Properties predicted by machine learning (not calculations):

## LiAlGe(110)/ZnO(10-10) interface
ML-r2SCAN+rVV10 results
remark: this method failed a lab check
work of separation: 1.53 J/m²

## Cs2Se3(010)/FeSe2(101) interface
ML-r2SCAN+rVV10 results
remark: this method failed a lab check
work of separation: 0.45 J/m²

## Zr2Ni(211)/Pd3P2S8(0001) interface
ML-r2SCAN+rVV10 results
remark: this method failed a lab check
work of separation: 3.03 J/m²

## Cu2HgGeS4(110)/Mg2PN3(100) interface
ML-r2SCAN+rVV10 results
remark: this method failed a lab check
work of separation: 0.85 J/m²